Surrogate-model predictions

formula	functional	remark	predicted optical band gap (Tauc) [eV]
amorphous Zn53W37Sn10 oxide	ML-r²SCAN with HSE06's shift	a learned potential made the glass; this method failed a lab check	3.98
a-Ge35Se10Te55	ML-r²SCAN with HSE06's shift	a learned potential made the glass; this method failed a lab check	0.54
amorphous Si88Hf12 oxynitride with 25% N	ML-r²SCAN with HSE06's shift	a learned potential made the glass; this method failed a lab check	4.83
a-SiBOxNy (Si:B = 81:19, O:N = 56:44)	ML-r²SCAN with HSE06's shift	a learned potential made the glass; this method failed a lab check	5.18
a-PHfOxNy (P:Hf = 58:42, O:N = 80:20)	ML-r²SCAN with HSE06's shift	a learned potential made the glass; this method failed a lab check	4.87
a-Zr0.41Al0.22Ti0.18Si0.19O1.89	ML-r²SCAN with HSE06's shift	a learned potential made the glass; this method failed a lab check	4.49
amorphous Al42Hf32Si26 oxide	ML-r²SCAN with HSE06's shift	a learned potential made the glass; this method failed a lab check	5.98
amorphous Hf-doped Nb₂O₅ (12 cation % Hf)	ML-r²SCAN with HSE06's shift	a learned potential made the glass; this method failed a lab check	4.18